Room-temperature ML-estimated formation enthalpy of U₂MoH₄O₁₀: -2.38 eV/atom
Room-temperature ML-estimated atomic volume of AgNpBi₅O₁₂F: 15.10 Å³